Estimated by a model fitted to DFT

compound; theory; remark; work of interfacial separation [J/m^2]
hexagonal NbSe2(0001)/monoclinic BaBiO3(111) junction; estimated r2SCAN+rVV10; this method failed a lab check: work of separation; 0.58
perovskite Ti3AlC(100)/bcc Mo(100) junction; estimated r2SCAN+rVV10; -; 4.48